Estimates, from a fitted model

Columns: ML-estimated Debye temperature [K]; ML-estimated volume per atom [Å³ per atom]; ML-estimated thermal conductivity [W/(m K)]; ML-estimated shear modulus μ [GPa]; ML-estimated formation enthalpy [eV/atom]
MgP2Sb: 294 22.7 3.49 27 -0.32
Fe1.61Ru0.39P: 474 11.52 4.66 100 -0.49
Sr2Ni1.62Au0.05Cd: 211 26.3 23.8 19 -0.18
NbCuSi3: 540 14.47 20.0 100 -0.38
HfSn2Pb: 168 24.1 17.7 26 -0.29
CeCdRh: 183 21.8 7.6 25 -0.62
Nb5Sn2P: 315 17.73 9.5 77 -0.50
Li0.8Sr0.2Cu3Ru4O12: 518 10.01 6.6 80 -1.2
GdAgSn: 254 23.9 2.24 40 -0.59
Y3Rh4Al6: 358 17.61 19.4 56 -0.9
Ru7C0.05B2.95: 462 11.36 12.6 110 -0.14
TlGe2: 156 23.3 12.4 16 0.11
Cr2Tl2PdS7Sn: 215 21.8 0.84 21 -0.64
SrGdAgTe3: 178 30.7 0.85 20 -1.4
Lu0.76Sc0.24MnSi: 361 17.15 3.35 68 -0.64
BaNa2SnO2Se2 [P3221]: 236 23.3 1.24 19 -1.8
SeTeAs: 174 26.9 1.10 14 -0.06
Al1.01Co0.495Pd0.0248Ni0.4703: 525 12.01 39.4 80 -0.61
Nd5C2Cl9: 245 24.4 1.11 21 -2.2
Ce2As5Pb: 232 23.9 1.50 38 -0.9
Ge0.03Sn0.97Te2: 157 32.2 0.97 14 -0.23
LaAg0.3Cu0.1Te2: 202 30.8 0.76 25 -1.4
PrGa2Al2: 314 19.85 25.8 37 -0.53
YbNd3Zr6Ga8Cu31: 324 14.88 17.9 54 -0.30